Estimates for ideal, clean interfaces

Formula	Method	Remark	Work of separation [J/m²]
In(101) deposited on zircon-type YPO4(100)	ML-predicted r²SCAN+rVV10	this method failed a lab check: a work of adhesion's change between two substrates	0.47